ML-r2SCAN+rVV10 predicts that ReLi₂Br₆ [C2/m, #12] (remark: without LO-TO splitting) has a top zone-centre optical mode of 306 cm⁻¹. ML-r2SCAN gives Cs₃HSe₂O₈ phase III (remark: without LO-TO splitting) a top zone-centre optical mode of 1628 cm⁻¹. ML-r2SCAN+rVV10 predicts that Li₂Te₅ [C2/m, #12] (remark: without LO-TO splitting) has a top zone-centre optical mode of 258 cm⁻¹. ML-r2SCAN+U gives Ti3Ni3TeW2O18 [P-31c] (remark: without LO-TO splitting) a top zone-centre optical mode of 866 cm⁻¹. ML-r2SCAN predicts that Mg2W3O8 [P213] (remark: without LO-TO splitting) has a top zone-centre optical mode of 819 cm⁻¹. ML-r2SCAN+rVV10 gives ordered KBr₀.₂Cl₀.₈ [C2/c, #15] (remark: without LO-TO splitting) a top zone-centre optical mode of 188 cm⁻¹. ML-r2SCAN gives NiAs₂ [C2/m, #12] (remark: without LO-TO splitting) a top zone-centre optical mode of 291 cm⁻¹. ML-r2SCAN predicts that Ta₂LiNaO₄ [P2₁/c, #14] (remark: without LO-TO splitting) has a top zone-centre optical mode of 700 cm⁻¹.